A machine-learned model estimated all of the following values to approximate the stated functional; they are not calculations or measurements. Some random noise has been added.

With exchange and correlation described by estimated HSE06, the E_b (> 0 is attractive) for neutral pair from neutral constituents for F at a substitutional site next to Ti at a substitutional site in diamond-cubic germanium (#227) is 2.58 eV.
The estimated HSE06 number for the association energy (neutral pair from neutral constituents, isolated defects minus complex) of a Sr(Ge)-N(i) pair in Ge is 1.9 eV.
In the estimated HSE06 description of a monovacancy with two P and one Mg substituted in its first shell in diamond-cubic Ge, the full dissociation energy (cost of separating the cluster into a vacancy and individual dopants, all neutral) is 5.26 eV.
Within estimated HSE06, the binding energy E$_{b}$ (neutral defects, energy cost of separating the pair) for the Na$_{\mathrm{i}}$–Pt$_{\mathrm{Ge}}$ center in zinc-blende SiGe (compositionally ordered alloy) comes to 1.2 eV.
Note on S on Si's site next to interstitial Fe in zinc-blende SiGe (F-43m, an ordered alloy): binding energy of the complex for neutral defects (positive means attraction) with estimated HSE06 is 0.7 eV.
For a system consisting of the defect in diamond cubic Si made by adding an interstitial hydrogen atom to a vacancy decorated with one Ga on adjacent substitutional sites, the estimated HSE06 interstitial trapping energy (energy before capture minus energy after, neutral charge states throughout) is 2.17 eV.
Q: What is the estimated HSE06 total vacancy-dopant binding energy for a vacant site bordered by two Al and one Se in substitutional positions in diamond-cubic Ge (Fd-3m, cubic) (remark: all defects neutral)? A: 3.0 eV.
This section concerns a platinum–scandium defect pair (Pt_Ge–Sc_i) in zinc-blende SiGe (an ordered alloy), whose Eb (neutral defects, positive = bound) in estimated HSE06 is 2.2 eV.
Estimated interstitial binding energy (relative to the existing neutral cluster and a distant neutral interstitial, positive if bound) for diamond-cubic Ge (Fd-3m) containing one iron atom in an interstitial position attached to a cluster of four Ga substituted next to a vacancy (estimated HSE06): 1.9 eV.
Estimated HSE06 E_bind for neutral defects (> 0 is attractive) for the Bi–Co complex (BiGe–CoGe) in diamond-cubic germanium: 1.2 eV.
With exchange and correlation described by estimated HSE06, the binding energy of the complex for neutral pair from neutral constituents (positive if bound) for the La–Sn complex (LaGe–SnGe) in Ge is 0.64 eV.
In estimated HSE06, the interstitial-to-cluster binding energy associated with chromium at an interstitial site attached to the dopant-decorated vacancy C4V in diamond-cubic Ge (Fd-3m) (remark: all defects neutral) is 3.3 eV.
